Na2Cs2OBr2 in I4/mmm, No. 139 | ML-r2SCAN+rVV10 | cohesive energy Ec: 3.07 eV per atom